{"formula": "monoclinic K2TbYS4", "sg": "P2/m", "xc": "ML-r2SCAN+rVV10", "electron band mass [mₑ]": 0.6}